{"formula": "amorphous As40Ga23S37", "xc": "ML-r2SCAN", "remark": "a learned potential made the glass", "static dielectric constant": 13}
{"formula": "amorphous Sr33.3B9.6Nb2.7O54.4", "xc": "ML-r2SCAN", "remark": "a learned potential made the glass", "static dielectric constant": 12}
{"formula": "amorphous Ta13.7Nb10.3Al6.4O69.6", "xc": "ML-r2SCAN", "remark": "a learned potential made the glass", "static dielectric constant": 16}
{"formula": "amorphous yttrium-germanium-selenium (10 at.% Y, 56 at.% Ge and 34 at.% Se)", "xc": "ML-r2SCAN", "remark": "a learned potential made the glass", "static dielectric constant": 23}
{"formula": "amorphous Ni70Y30 oxide", "xc": "ML-r2SCAN", "remark": "a learned potential made the glass", "static dielectric constant": 15}
{"formula": "amorphous In16.61W13.79Nb0.94O68.65", "xc": "ML-r2SCAN", "remark": "a learned potential made the glass", "static dielectric constant": 13}
{"formula": "amorphous germanium-antimony-sulfur (29 at.% Ge, 40 at.% Sb and 31 at.% S)", "xc": "ML-r2SCAN", "remark": "a learned potential made the glass", "static dielectric constant": 27}
{"formula": "amorphous Ta53Ni24Al23 oxide", "xc": "ML-r2SCAN", "remark": "a learned potential made the glass", "static dielectric constant": 15}